Estimates only: a machine-learned model predicted what each named method would give, and no value below is a calculation or measurement. Some random noise has been added.

Note on Sb(0001) bonded to CuAl2-type W2B(101) with Si at 5.9 atoms per nm² in between (remark: not checked against measurements): work of separation with ML-r2SCAN is about 0.47 J/m².
At the ML-HSE06 level, the complex binding energy (sum of the two neutral formation energies minus that of the neutral pair) for a pair of adjacent defects in Al2O3 (C2/m) comprising Se on the O sublattice and an extra Zn atom between lattice sites is -0.43 eV.
For interstitial H and Zn at a site normally held by Ge on neighbouring sites in Ge, we find the ML-HSE06 binding energy (neutral pair relative to its separate neutral parts, positive if bound) to be 1.39 eV.
For reference, the ML-r2SCAN interfacial dopant segregation energy for substitutional Zn on the Si site sitting between the Hf5Ge3 film and the Si(110) surface (remark: an idealized interface) is about -2.2 eV.
Note on the Bi(0001)-on-TaN-ended tungsten carbide-type TaN(10-11) interface carrying Cl at a coverage of 1.33 ML (remark: not checked against measurements): film-substrate work of separation (including relaxation, with the impurity remaining on the surface where it is more stable) with ML-r2SCAN is 0.0 J/m2.
For reference, the ML-HSE06 binding energy (energy released when two neutral defects form a neutral pair) for CdTe (F-43m) with the Pt interstitial sitting right next to a single Ag interstitial is about 0.80 eV.
With ML-r2SCAN, the interface segregation energy (referenced to the dopant inside the semiconductor, negative if the best interface site attracts it) for a single Co interstitial sitting between the Nb film and the Si(110) surface (remark: an idealized interface) is about -2.6 eV.
